Estimated by a model fitted to DFT

Crystal	Theory	Remark	Work per unit area to separate the interface into two free surfaces [J m⁻²]
cubic Au(111) on an orthorhombic Bi₂O₂S(110) substrate	ML-predicted r2SCAN+rVV10	this method failed a lab check: work of separation	0.66
hexagonal TlInS₂(0001) on a cubic Ge(110) substrate	ML-predicted r2SCAN+rVV10	-	0.57
orthorhombic PtSi(100) on a hexagonal Ti₃Al(101̄0) substrate	ML-predicted r2SCAN+rVV10	-	4.01
trigonal PtTe₂(0001) on a cubic Li₂S(111) substrate	ML-predicted r2SCAN+rVV10	this method failed a lab check: work of separation	0.4